Estimates from a network trained on simulations for real and hypothetical materials.

At the ML-r²SCAN+rVV10 level, hafnium trisulfide (001) deposited on NiMnSb(100) (remark: this method failed a lab check) shows a work of separation (WoS) of 1.76 J m-2.
At the ML-r²SCAN+rVV10 level, zirconium nitride (100) deposited on hexagonal molybdenum ditelluride (0001) (remark: this method failed a lab check) shows a work of separation (WoS) of 0.98 J m-2.
According to ML-r²SCAN+rVV10, Pm-3m RbHgF3(110) on Cmce P(010) (remark: this method failed a lab check) has a work of separation (WoS) of 0.51 J m-2.
According to ML-r²SCAN+rVV10, gallium phosphide (110) deposited on hexagonal lanthanum(0001) (remark: this method failed a lab check) has a work of separation (WoS) of 2.29 J m-2.
At the ML-r²SCAN+rVV10 level, copper(100) deposited on strontium sulfide (100) (remark: this method failed a lab check) shows a work of separation (WoS) of 0.94 J m-2.
According to ML-r²SCAN+rVV10, P42/mnm ZnF2(100) on Fm-3m ZrO2(111) (remark: this method failed a lab check) has a work of separation (WoS) of 1.47 J m-2.
According to ML-r²SCAN+rVV10, lithium bromide (100) deposited on Ba4Ta2O9(0001) (remark: this method failed a lab check) has a work of separation (WoS) of 0.33 J m-2.
According to ML-r²SCAN+rVV10, TmTl(100) deposited on dimolybdenum nitride (101), lattice match 3 (remark: this method failed a lab check) has a work of separation (WoS) of 4.27 J m-2.
At the ML-r²SCAN+rVV10 level, Nb4AlC3(0001) deposited on Ca2Pt3O8(0001) (remark: this method failed a lab check) shows a work of separation (WoS) of 4.80 J m-2.
At the ML-r²SCAN+rVV10 level, platinum(111) deposited on LaMg2(110) (remark: this method failed a lab check) shows a work of separation (WoS) of 4.21 J m-2.
At the ML-r²SCAN+rVV10 level, diplatinum silicide (112) deposited on Mo3B2(100) (remark: this method failed a lab check) shows a work of separation (WoS) of 4.13 J m-2.
At the ML-r²SCAN+rVV10 level, zinc telluride (110) deposited on rhombohedral gallium oxide (01-12) (remark: this method failed a lab check) shows a work of separation (WoS) of 0.53 J m-2.
At the ML-r²SCAN+rVV10 level, zirconium disulfide (0001) deposited on Ba5Sb4(100) (remark: this method failed a lab check) shows a work of separation (WoS) of 0.68 J m-2.
At the ML-r²SCAN+rVV10 level, molybdenum(100) deposited on barium calcium tungstate (001) (remark: this method failed a lab check) shows a work of separation (WoS) of 2.19 J m-2.
At the ML-r²SCAN+rVV10 level, iron(110) deposited on LaRh(010) (remark: this method failed a lab check) shows a work of separation (WoS) of 2.54 J m-2.
According to ML-r²SCAN+rVV10, aluminum phosphide (110) deposited on NbBO4(110) (remark: this method failed a lab check) has a work of separation (WoS) of 1.10 J m-2.
According to ML-r²SCAN+rVV10, Fd-3m MgAl2O4(110) on P4/mmm TaRu(101) (remark: this method failed a lab check) has a work of separation (WoS) of 2.43 J m-2.
At the ML-r²SCAN+rVV10 level, Hf5Si3(10-10) deposited on hafnium oxide (011) (Pbca) (remark: this method failed a lab check) shows a work of separation (WoS) of 2.55 J m-2.
According to ML-r²SCAN+rVV10, Zr3AlN(001) deposited on strontium oxide (100) (remark: this method failed a lab check) has a work of separation (WoS) of 1.14 J m-2.
According to ML-r²SCAN+rVV10, bismuth oxybromide (001) deposited on indium monoselenide (0001) (P6_3/mmc) (remark: this method failed a lab check) has a work of separation (WoS) of 0.21 J m-2.
At the ML-r²SCAN+rVV10 level, Fm-3m Mg2Ge(110) on F-43m GaAs(110) (remark: this method failed a lab check) shows a work of separation (WoS) of 1.20 J m-2.
According to ML-r²SCAN+rVV10, ScAlN2(100) [wurtzite (11-20)] deposited on silver gallium selenide (101) (remark: this method failed a lab check) has a work of separation (WoS) of 1.16 J m-2.
According to ML-r²SCAN+rVV10, triiron silicide (111) deposited on sodium yttrium sulfide (0001), lattice match 2 (remark: this method failed a lab check) has a work of separation (WoS) of 0.95 J m-2.
According to ML-r²SCAN+rVV10, C2/m As2Te3(001) on P-31m CaSb2O6(10-12) (remark: this method failed a lab check) has a work of separation (WoS) of 0.44 J m-2.